Machine-learning estimates for known or invented materials (not calculations):

Q: What does ML-HSE06 give for Au3 K2 O6 S2 Si4 in P-31c?
A: The valence-band hole effective mass is 0.85 m_e.